Estimates for ideal, clean interfaces

Formula  Method  Remark  Work of separation [J/m²]
YSe(100) grown on SnF4(001)  ML-estimated r2SCAN+rVV10  this method failed a lab check: work of separation  4.44
TcP3(100) grown on AgAlO2(11-20)  ML-estimated r2SCAN+rVV10  -  0.85
P-62m TaN(11-20) on P63/mmc Ru(0001)  ML-estimated r2SCAN+rVV10  -  3.13
ScSb(100) grown on SrBr2(001)  ML-estimated r2SCAN+rVV10  this method failed a lab check: work of separation  0.36
Ho(10-10) grown on Nb3Te4(10-10)  ML-estimated r2SCAN+rVV10  -  2.35
Mo5Ge3(110) grown on LiI(110)  ML-estimated r2SCAN+rVV10  this method failed a lab check: work of separation  0.7
Na(110) on MoC(10−11) (tungsten carbide structure)  ML-estimated r2SCAN+rVV10  this method has passed no lab check, and failed one on pairs that react  1.32
ThSe2(100) grown on Ca4Al6O13(100)  ML-estimated r2SCAN+rVV10  -  0.87
Pm-3m RuAl(100) on Pbam PbZrO3(011)  ML-estimated r2SCAN+rVV10  this method failed a lab check: work of separation  2
CaO(100) grown on SrS(100)  ML-estimated r2SCAN+rVV10  -  0.46
Ir(111) grown on Zr(0001)  ML-estimated r2SCAN+rVV10  -  5.89
Hf3Te2(001) grown on SrNbO3(010)  ML-estimated r2SCAN+rVV10  -  0.87
Pt3Sn(111) on Al-ended Ti2AlC(0001) (211 MAX structure)  ML-estimated r2SCAN+rVV10  this method has passed no lab check, and failed one on pairs that react  3.76
Si(100) grown on SiS2(010)  ML-estimated r2SCAN+rVV10  -  0.26
CoPt(100) grown on LuRh2(110)  ML-estimated r2SCAN+rVV10  -  4.76
NdS(100) grown on PrN(100)  ML-estimated r2SCAN+rVV10  this method failed a lab check: work of separation  0.95
FePt(001) grown on NdGa2(0001)  ML-estimated r2SCAN+rVV10  -  3.91
Th(111) grown on Nb2Se(100)  ML-estimated r2SCAN+rVV10  -  2.31
P213 CoSi(100) on Pm-3m TbMg(100)  ML-estimated r2SCAN+rVV10  -  3.2
MgBr2(0001) grown on InGaO3(0001)  ML-estimated r2SCAN+rVV10  -  0.22
B-terminated AlB2(0001) (aluminium diboride structure)–AgMg(110) interface  ML-estimated r2SCAN+rVV10  this method has passed no lab check, and failed one on pairs that react  2.43
TiRe(110) grown on HfGeO4(112)  ML-estimated r2SCAN+rVV10  this method failed a lab check: work of separation  3.14
VRh3(110) grown on Gd2BiO2(001)  ML-estimated r2SCAN+rVV10  -  3.23
GaGeTe(0001) grown on cubic C(110)  ML-estimated r2SCAN+rVV10  -  0.66
Cu3Sn(100) grown on SrPd2(111)  ML-estimated r2SCAN+rVV10  -  2.06
HfB2(10-11) grown on CuGaTe2(110)  ML-estimated r2SCAN+rVV10  this method failed a lab check: work of separation  1.53
Cu(110) grown on FeGa3(101)  ML-estimated r2SCAN+rVV10  this method failed a lab check: work of separation  3.17
Ta3B2(100) grown on Co2MnAl(100)  ML-estimated r2SCAN+rVV10  -  5.11
Im-3m Mo(110) on Cm AlGa3N4(010) [wurtzite (11-20)]  ML-estimated r2SCAN+rVV10  this method failed a lab check: work of separation  3.05
Cmcm YGe(010) on Pnma NiSi(011)  ML-estimated r2SCAN+rVV10  -  2.41
R-3m NaTmS2(10-14) on Pm-3m CsPbCl3(100)  ML-estimated r2SCAN+rVV10  -  0.68
Nb3S4(11-20) grown on SnO2(110)  ML-estimated r2SCAN+rVV10  this method failed a lab check: work of separation  0.61